# Machine-learning estimates for known or invented materials (not first-principles results)

Crystal, Space group, Method, Cohesive energy [eV/atom]
Au₂V₃Co, R3̄m, ML-r2SCAN meta-GGA, 4.32
Th₂Ag₃Au₂, C2/m, ML-r2SCAN meta-GGA, 4.37
Ba₃Lu₁₀Mg₂Se₂₀, I4̄2m, ML-r2SCAN meta-GGA, 5.01
Sr₂AsS₂, Ama2, ML-r2SCAN+rVV10, 4.42
CrSI, F-43m, ML-r2SCAN+rVV10, 3.58
LaTiSbAs, P2, ML-r2SCAN meta-GGA, 4.67
CrMnInSe3, P21, ML-r2SCAN+rVV10, 3.65
SrGa₂Si₂, Pnma, ML-r2SCAN meta-GGA, 3.66
RhTi2Al, Cmcm, ML-r2SCAN meta-GGA, 5.27
CdSi₄Bi, C2/m, ML-r2SCAN meta-GGA, 3.52
Te12Ru2PtRh3, R3m, ML-r2SCAN meta-GGA, 3.81
Ba₆SrCa₂Br₆O₆, P1̄, ML-r2SCAN meta-GGA, 4.83